Machine-learning estimates, not calculations

Ta on Hf's site next to interstitial N in polar orthorhombic HfO2 was studied in estimated HSE06, where its binding energy associated with Ta_Hf(-3) + N_i(-1) → Ta_Hf–N_i(-4) equals 0.17 eV.
Within ML-predicted HSE06, the first-neighbour pair formed by interstitial Li and the N-on-O substitution in θ-Al2O3 is found to have a binding energy of the complex formed via N_O(+1) + Li_i(+1) → N_O–Li_i(+2) of -0.55 eV.